1. orthorhombic ZrLuLiSr2SeS5 [Pnma]: ML-GW (G₀W₀@r2SCAN) predicted bandgap 2.60 eV
2. tetragonal Zn2TeSe [P-4m2]: ML-HSE06 with spin-orbit coupling predicted bandgap 1.78 eV
3. orthorhombic Os3Ti3O8F8 [C222]: ML-HSE06 predicted bandgap 1.23 eV
4. orthorhombic Bi2InHo18O36 [Pmm2]: ML-HSE06 (remark: 4f levels left out) predicted bandgap 1.07 eV
5. orthorhombic ZnCa5P3N9 [Pmmn]: ML-DD-RSH-CAM with spin-orbit coupling predicted bandgap 4.05 eV
6. La3YBr4Cl8 [Cm]: ML-HSE06 predicted bandgap 5.26 eV
7. orthorhombic Cu8Y3La3Ge8 [Immm]: ML-HSE06 predicted bandgap 0.00 eV
8. triclinic MoCr2Tl5K2Cl18 [P1]: ML-HSE06 predicted bandgap 2.19 eV
9. triclinic CrMn7La2Ca6O24 [P-1]: ML-HSE06 predicted bandgap 0.00 eV
10. monoclinic BeTlRbCl4 [P21/m]: ML-HSE06 predicted bandgap 5.56 eV
11. trigonal DyAg3P2 [P-3m1]: ML-DD-RSH-CAM (remark: 4f levels left out) predicted bandgap 0.22 eV
12. orthorhombic Tl2CaGeO4 [Ama2]: an ML model of an optimally tuned hybrid with spin-orbit coupling predicted bandgap 3.47 eV
13. orthorhombic Sc3C2F [Cmcm]: ML-HSE06 predicted bandgap 0.33 eV
14. triclinic TaI2Cl2 [P-1]: ML-HSE06 predicted bandgap 1.89 eV
15. monoclinic AlScLa2S6 [P21/c]: ML-HSE06 predicted bandgap 2.80 eV
16. tetragonal SnAl32Ge15S16 [P-4]: ML-HSE06 predicted bandgap 1.51 eV
17. orthorhombic Co3Rb2Se4 [Fmmm]: ML-HSE06 predicted bandgap 2.19 eV
18. trigonal Al4CaBaO8 [P-31m]: ML-HSE06 predicted bandgap 6.26 eV
19. rhombohedral GeSiTe3 [R3]: ML-HSE06 predicted bandgap 1.40 eV
20. tetragonal MnGeS3 [I41/a]: ML-HSE06 predicted bandgap 2.27 eV
21. rhombohedral YScCSe [R3m]: ML-HSE06 predicted bandgap 0.36 eV
22. orthorhombic strontium indium sulfide (SrIn2S4) [Pnma]: ML-HSE06 predicted bandgap 2.49 eV
23. monoclinic HfCdAg2Te4 [Pc]: ML-HSE06 predicted bandgap 1.83 eV
24. tetragonal AlBaIO6 [P42nm]: ML-HSE06 predicted bandgap 3.65 eV
25. monoclinic Zn9Be4Mn3S16 [P21/c]: ML-HSE06 predicted bandgap 3.67 eV
26. orthorhombic InSr2TlO5 [Ima2]: ML-HSE06 predicted bandgap 1.69 eV
27. C20H14BN [P21]: ML-HSE06 predicted bandgap 2.83 eV
28. trigonal KSiIO6 [P312]: ML-HSE06 predicted bandgap 4.94 eV
29. Sr7In2Cu3O14 [I4/mcm]: ML-HSE06 predicted bandgap 0.21 eV
30. trigonal CsInS2O8 [P-3]: ML-HSE06 predicted bandgap 6.25 eV
31. MgSnS2F [P31m]: ML-HSE06 predicted bandgap 0.58 eV
32. monoclinic AuSr2AsN [P21/m]: ML-HSE06 predicted bandgap 0.00 eV